Output of a DFT surrogate for known or invented materials (not simulated directly).

When Bi2Te3(0001) on a CoAsS(010) substrate is calculated with ML-r2SCAN+rVV10 with HSE06 band edges, the valence offset (film less substrate) is 0.34 eV.

We ran ML-r2SCAN+rVV10 with HSE06 band edges on BaTiF6(01-12) on a Ba2CaWO6(110) substrate and found that its valence offset (film less substrate) is -3.04 eV.

When InGaO3(0001) on an AgGaTe2(101) substrate, lattice match 2 is calculated with ML-r2SCAN+rVV10 with HSE06 band edges, the valence offset (film less substrate) is -3.19 eV.

We ran ML-r2SCAN+rVV10 with HSE06 band edges on NaCl(100) on a PbTe(110) substrate, lattice match 3 and found that its valence offset (film less substrate) is -3.14 eV.

We ran ML-r2SCAN+rVV10 with HSE06 band edges on CaO2(001) on a SrF2(111) substrate and found that its valence offset (film less substrate) is 3.23 eV.

We ran ML-r2SCAN+rVV10 with HSE06 band edges on CaO(100) on a Cu2ZnSnS4(100) substrate and found that its valence offset (film less substrate) is 0.32 eV.

When Gd3NbO7(100) on a CuInS2(110) substrate is calculated with ML-r2SCAN+rVV10 with HSE06 band edges (remark: 4f levels left out), the valence offset (film less substrate) is -2.47 eV.

We ran ML-r2SCAN+rVV10 with HSE06 band edges on Y2Ti2O7(100) on a PbTe(100) substrate and found that its valence offset (film less substrate) is -2.95 eV.

We ran ML-r2SCAN+rVV10 with HSE06 band edges on tetragonal BaTiO3(110) on a ScAlN2(100) [wurtzite (11-20)] substrate and found that its valence offset (film less substrate) is -2.27 eV.

We ran ML-r2SCAN+rVV10 with HSE06 band edges on Bi2OS2(001) on a ZnO(0001)A substrate and found that its valence offset (film less substrate) is 1.52 eV.

When RbI(110) on a Ge(100) substrate, lattice match 4 is calculated with ML-r2SCAN+rVV10 with HSE06 band edges, the valence offset (film less substrate) is -2.85 eV.

When BaF2(111) on a Na3P(0001) substrate, lattice match 2 is calculated with ML-r2SCAN+rVV10 with HSE06 band edges, the valence offset (film less substrate) is -5.95 eV.